Estimated by a model fitted to DFT

compound & symmetry & system & theory & result \\
\hline
Y3Al5O12 & Ia-3d & diffusing Lu interstitials, q = +1, garnet & ML-estimated r2SCAN & hopping barrier for long-range diffusion 1.01 eV \\
Pt & Fm-3m & interstitial He diffusion, fcc & ML-predicted r2SCAN & migration barrier 0.55 eV \\
Cu$_2$O & Pn$\bar{3}$m, #224 & interstitial vanadium diffusion, cuprite, q=+2 & ML-HSE06 & migration barrier 0.61 eV \\
HfO2 & Pca21 & vacancy-mediated beryllium diffusion, polar orthorhombic, on Hf's site, paired with a vacancy of Hf, charge -6 & estimated r2SCAN & activation energy for migration 2.08 eV \\
Y2O3 & - & N interstitial with charge -1, bixbyite & ML-predicted r2SCAN & migration barrier 1.51 eV \\
silicon & - & Se(Si) diffusing via V(Si) in charge state -2 & ML-HSE06 & migration barrier 1.82 eV \\
wurtzite BeO & - & Y(Be) diffusing via V(Be) carrying total charge -1 & ML-predicted r2SCAN & diffusion barrier 2.53 eV \\
ZrO2 & - & Ge(i)^+4, tetragonal & surrogate r2SCAN & energy barrier for diffusion (excluding formation) 2.46 eV \\